Surrogate-model predictions

Compound; Method; Remark; Work of separation W_sep [J/m²]
zircon-type YVO₄ (110) on tetragonal MgF₂ (100); estimated r2SCAN+rVV10; -; 0.84
cubic Ir (100) on perovskite NdScO₃ (001); estimated r2SCAN+rVV10; this method failed a lab check: work of separation; 2.23
orthorhombic SrSnO₃ (010) on cubic LiBr (110); estimated r2SCAN+rVV10; -; 1.03
hexagonal TaB₂ (10-12) on cubic YH₂ (111); estimated r2SCAN+rVV10; -; 2.45
cubic ZrIr₃ (100) on orthorhombic Bi₂TeO₅ (100); estimated r2SCAN+rVV10; this method failed a lab check: work of separation; 2.09
tetragonal Hf₅Te₄ (110) on orthorhombic NbB (010); estimated r2SCAN+rVV10; -; 2.36
CsCl-type YbIn (111) on cubic TiW (111) [bcc (111)]; estimated r2SCAN+rVV10; -; 2.8
antiperovskite Ti₃AlN (111) on hexagonal Si₃N₄ (10-10); estimated r2SCAN+rVV10; this method failed a lab check: work of separation; 3.53